Estimates, from a fitted model

ML-estimated bulk modulus B [GPa]
KAl20Cr2: 80
DyMnGa5: 90
BaAs2NiO7: 60
CsV3ZnS4O19: 42
KC3: 27
EuTiBrO3: 77
MnSbSe3: 34
Mo0.94Re0.06 (Im-3m, #229): 270